Estimates, from a fitted model

ML-estimated band-gap energy [eV]:
PtGa2Se4 | 1.5
EuBeGeSe4 | 2.1
Zn0.01Ga0.99P0.99Te0.01 | 2.2
Y2.95Nd0.05Fe5O12 | 2.0
Cu0.252Tl0.168As2Se3 | 1.3
Br0.67Se1.88Te0.12 | 1.7
Rb3Sb0.8Bi1.2F9 | 4.4
Cd0.59Mg0.41Se | 2.6
Cs2Cd2.97Mg0.03Te4 | 2.4
Ba3Lu2P4O16 | 6.9
Mg0.8Sr0.2ZnSi2N4 | 4.6
Tb3W4O16F | 3.8
SrY2Te4 (Pnma) | 1.6
RbAl0.16W1.84O6 | 3.3
Pb0.9Hg0.1Te | 0.27
GePd3O8 | 1.3
Bi3Dy3Li2Se6O4 | 1.0
PbGa4O7 | 4.0
B0.15C1.85S3 | 2.6
Ba2TeO5 | 3.7
tetragonal NiBiSeO (P4/nmm) | 0.46
Bi2AlIO4 | 2.3
PbBi6O11 | 2.5
Ba2FeMo0.75W0.25O6 | 0.8
Ta2Cs3FS11 | 2.2
Ba0.96Ca0.04Se | 3.4
MnPS0.75Te2.25 | 1.6
LaB0.75Al0.25O3 | 6.2
ScKCs2Cl6 | 5.6
In0.95Nb0.05Sb (F-43m) | 0.30
Ba3.75Y0.25Bi3 | 0.22
Er2HfS5 | 1.4